Surrogate-model predictions

surrogate HSE06 predicts that lutetium on the zirconium site neighboring carbon on the zirconium site in ordered Hf0.5Zr0.5O2 (Pc) (an ordered alloy) has a binding energy Eb (positive = bound) for C_Zr^•• + Lu_Zr′ → (C_Zr-Lu_Zr)^• of 0.82 eV.